Q: What does ML-r2SCAN give for Sc<sub>3</sub>InO<sub>6</sub> (Ia-3)?
A: The shear modulus G is 77 GPa.

Q: What does ML-r2SCAN give for Mo<sub>2</sub>PdB<sub>2</sub> (Immm)?
A: The electrical resistivity at 300 K is 30 μΩ·cm.

Q: What does ML-r²SCAN+rVV10 give for SeAs (C2/m)?
A: The electron effective mass m* is 0.26 m0.

Q: What does ML-r²SCAN+rVV10 give for amorphous germanium-antimony-tellurium-selenium (54 at.% Ge, 19 at.% Sb, 21 at.% Te and 6 at.% Se) (remark: a learned potential made the glass)?
A: The volumetric mass density is 5.5 g/cc.

Task: estimate the ML-r²SCAN+rVV10 with HSE06 band edges result for the Zn(0001)/CaTiO<sub>3</sub>(001) (orthorhombic perovskite structure) interface.
Answer: electron injection barrier 0.2 eV

Q: What does ML-r²SCAN with hybrid band edges give for an amorphous Si<sub>3</sub>P<sub>4</sub>/MoS<sub>2</sub> monolayer stack (remark: a learned potential made the glass; this method failed a lab check)?
A: The conduction band offset E<sub>c</sub>(Si<sub>3</sub>P<sub>4</sub>) − E<sub>c</sub>(MoS<sub>2</sub>) is 0.9 eV.

Q: What does ML-r2SCAN give for Al<sub>14</sub>Ga<sub>3</sub>Ni<sub>15</sub>Rh<sub>2</sub> (P4/mmm)?
A: The shear modulus G is 72 GPa.

Task: estimate the ML-r2SCAN result for the (10-11) surface plane of Ni<sub>6</sub>MgIn<sub>2</sub> (R-3m).
Answer: surface energy σ 1.5 J m-2

Q: What does ML-r²SCANh give for nickel titanate (Pna2<sub>1</sub>) (remark: without LO-TO splitting)?
A: The highest-frequency Γ mode without LO–TO splitting is 786 cm-1.

Task: estimate the ML-HSE06 result for a calcium vacancy (VCa) in ordered Ba<sub>0.25</sub>Ca<sub>0.75</sub>O (Cmmm) (remark: further charges may be stable).
Answer: transition level ε(0/-1) measured from the VBM 0.5 eV

Q: What does ML-r²SCAN+rVV10 with HSE06 band edges give for a sulfur self-interstitial (S<sub>i</sub>) in SrAg<sub>2</sub>GeS<sub>4</sub> (I222) (remark: further charges may be stable)?
A: The transition level ε(0/-1) measured from the VBM is 0.5 eV.

Task: estimate the ML-PBEsol result for Mn<sub>2</sub>In<sub>2</sub>Ga<sub>3</sub>Au<sub>8</sub> (Pm-3m).
Answer: electrical resistivity at 300 K 21 μΩ·cm